Approximate values from a learned model:

Hf$_{2}$Y$_{9}$N$_{13}$(100) surface (P4/mmm) | ML-r2SCAN meta-GGA | specific surface energy 1.1 J m-2